# Learned estimates of DFT results for real and hypothetical materials (not calculations)

Q: What does ML-DFT-r2SCAN give for Zn3In9Ni4SnGe3Rh12 (P4/mmm)?
A: The imaginary dielectric function ε_2 (interband only) at 2 eV is 15.2.

Task: estimate the ML-DFT-r2SCAN result for MgCd2PdAu3 (P4/mmm).
Answer: imaginary dielectric function ε_2 (interband only) at 2 eV 9.0

Q: What does ML-DFT-r2SCAN give for LaTi2P2 (P4/mbm)?
A: The imaginary dielectric function ε_2 (interband only) at 2 eV is 16.0.

Q: What does ML-DFT-r2SCAN give for La2Au4GaAs3 (P-4m2)?
A: The imaginary dielectric function ε_2 (interband only) at 2 eV is 20.6.